Estimated by a model fitted to DFT

- Cu₂SnTe₃(010) (Imm2) on Ag₂F(011̄1) (P3̄m1): surrogate r2SCAN+rVV10 work of separation 0.8 J/m²
- I4/mcm CuAl2(110) on I41/amd ScPO4(110): surrogate r2SCAN+rVV10 (remark: this method failed a lab check: work of separation) work of separation 0.7 J/m²
- Cu(110) (Fm3̄m) on GeSb₂Te₄(0001) (R3̄m): surrogate r2SCAN+rVV10 (remark: this method failed a lab check: work of separation) work of separation 1.3 J/m²
- P-3m1 Pr2O2Se(0001) on Fm-3m Rb2PbCl6(111): surrogate r2SCAN+rVV10 work of separation 1.3 J/m²
- HfN(100) (Fm3̄m) on BaGeF₆(101̄0) (R3̄m): surrogate r2SCAN+rVV10 (remark: this method failed a lab check: work of separation) work of separation 1.4 J/m²
- Cmcm Pd3S(001) on Fm-3m CoSi2(111): surrogate r2SCAN+rVV10 work of separation 2.9 J/m²
- P4/mmm Ba2Nb5O9(001) on P42/mnm MgTa2O6(100): surrogate r2SCAN+rVV10 (remark: this method failed a lab check: work of separation) work of separation 1.3 J/m²
- Au(111) (Fm3̄m) on GaSb(100) (F4̄3m): surrogate r2SCAN+rVV10 (remark: this method failed a lab check: work of separation) work of separation 1.4 J/m²
- Ru(0001) on Al2O3(100) (β-gallia structure): surrogate r2SCAN+rVV10 (remark: this method failed a lab check: a work of adhesion's change between two substrates) work of separation 0.8 J/m²
- Ag(100) (Fm3̄m) on CuAlSe₂(110) (I4̄2d): surrogate r2SCAN+rVV10 (remark: this method failed a lab check: work of separation) work of separation 0.9 J/m²
- MgS(100) (Fm3̄m) on K₂SO₄(001) (Pnma): surrogate r2SCAN+rVV10 work of separation 0.4 J/m²
- I-42d CuAlSe2(103) on Fdd2 PtF4(110): surrogate r2SCAN+rVV10 work of separation 1.8 J/m²
- SnF₄(001) (I4/mmm) on MgAl₂O₄(100) (Fd3̄m): surrogate r2SCAN+rVV10 work of separation 2.1 J/m²
- R-3m TlBiS2(10-14) on Cmc21 BaMgF4(010): surrogate r2SCAN+rVV10 work of separation 0.5 J/m²
- Cd(0001) in contact with Ta₂C(0001) (anti-CdI2 type): surrogate r2SCAN+rVV10 (remark: this method has passed no lab check, and failed one on pairs that react) work of separation 2.8 J/m²
- La(001) in contact with KBr(110) (rock salt type): surrogate r2SCAN+rVV10 (remark: this method failed a lab check: a work of adhesion's change between two substrates) work of separation 0.5 J/m²
- Cr₃C₂(001) (Pnma) on RbO(011) (Immm): surrogate r2SCAN+rVV10 (remark: this method failed a lab check: work of separation) work of separation 0.6 J/m²
- HfB₂(101̄1) (P6/mmm) on Si₂CN₄(100) (Aea2): surrogate r2SCAN+rVV10 (remark: this method failed a lab check: work of separation) work of separation 2.1 J/m²
- Ni₃Sn₄(201̄) (C2/m) on CuNbO₃(110) (C2/m): surrogate r2SCAN+rVV10 (remark: this method failed a lab check: work of separation) work of separation 0.8 J/m²
- Bi(0001) (R3̄m) on ZnS(110) (F4̄3m): surrogate r2SCAN+rVV10 (remark: this method failed a lab check: work of separation) work of separation 0.3 J/m²
- HfB₂(112̄0) (P6/mmm) on NiSi₂(111) (Fm3̄m): surrogate r2SCAN+rVV10 work of separation 2.9 J/m²
- Ti₅Si₄(101) (P4₁2₁2) on TaAs₂(201̄) (C2/m): surrogate r2SCAN+rVV10 work of separation 2.7 J/m²